Estimates, from a fitted model

For each compound: ML-estimated Debye characteristic temperature [K]; ML-estimated mean atomic volume [Å³]; ML-estimated total thermal conductivity [W/(cm K)]; ML-estimated highest phonon frequency [THz]
Fe4BaP12 (Im-3, cubic) is 642 14.51 0.094 15.0
RuCrP is 479 12.96 0.095 12.7
Fe3Si0.17P0.83 is 415 11.55 0.0432 13.8
Al0.96Zn0.04 is 440 16.85 1.45 9.66
P4/mmm CsBi is 99.4 47.2 0.0078 3.51
Co2La is 212 16.89 0.114 6.82
FeI3 is 120 35.6 0.0111 6.41
TmPdB is 273 15.43 0.190 18.4
Ti0.97Mn0.03Ni0.05Se3 is 228 21.5 0.0145 10.4
Ba3ZnPtO6 is 324 15.50 0.0126 18.0
ZnTiPd2 is 258 14.82 0.122 6.88
Pr12Mn7Ga is 163 27.2 0.0099 6.02
Ni2YbAs2 is 264 15.57 0.174 8.48
Ba0.38Sr0.62Pb3 is 131 31.8 0.126 3.91
Fe2Mg3YNd is 279 21.9 0.095 8.26
NbNi1.99Cu0.01Sn is 211 14.58 0.136 6.24
AsPtSi is 370 16.80 0.115 13.8
Nb0.8Fe0.04Co0.96Sb is 361 17.66 0.053 8.61
V0.37Nb0.63 is 289 16.65 0.193 8.48
Co2Sr2Sb is 223 25.3 0.0175 7.43
CoNb3Se6 is 272 19.31 0.0235 9.03
EuIr2B1.3Si0.7 is 274 15.53 0.121 19.4
EuMo13 is 367 16.35 0.372 9.14
CoBiTi is 320 18.01 0.136 7.38